| Formula | Space group | Method | Remark | Result |
|---|---|---|---|---|
| orthorhombic Mn2K4Ru3O10S2 | #64 | ML-r²SCAN | - | r2SCAN high-frequency relative permittivity 5.57 |
| perovskite TmRhO3 | - | ML-r²SCAN+rVV10 | without LO-TO splitting | ω_max(Γ) 639 1/cm |
| c-BN (110) grown on hexagonal SrAs (10-10) | - | ML-r²SCAN+rVV10 with HSE06 band edges | - | valence-band edge of the film above that of the substrate -3.03 eV |
| orthorhombic Sc16SiTe8 | #25 | ML-PBEsol | - | predicted E_gap 0.00 eV |
| monoclinic NbVTe2Br6O2F8 | #6 | ML-r²SCAN | - | formation energy from the elements -1.97 eV/atom |
| glassy arsenic-tellurium-sulfur (6 at.% As, 88 at.% Te and 6 at.% S) | - | ML-r²SCAN+rVV10 | a learned potential made the glass | formation energy per atom (E_form) 0.13 eV/atom |
| crystalline Zr3WC4 deposited on a-ZrO2, with 4.5 O/nm² at the interface | - | ML-r²SCAN | a learned potential made the glass; this method failed a lab check | effective gate work function φm,eff 3.63 eV |
| trigonal RbAgCrO4 | #159 | ML-r²SCAN | without LO-TO splitting | ω_max(Γ) 937 1/cm |
| orthorhombic Ba12GeSe10S5 | #34 | ML-HSE06 | - | predicted E_gap 1.92 eV |
| rhombohedral ordered Y2Te1.5Se1.5(11-26) surface | #160 | ML-r²SCAN+rVV10 | - | surface energy γ 0.59 J/m^2 |
| In0.5Ga0.5As0.3125Sb0.6875/In0.25Ga0.75As0.3125Sb0.6875 heterojunction on a (001) InAs substrate | - | ML-HSE06+SOC | this method failed a lab check | conduction-band edge of the second layer above that of the first layer 0.02 eV |
| rhombohedral C3H10NBr | #161 | ML-r²SCAN+rVV10 | - | electron band mass 0.87 m₀ |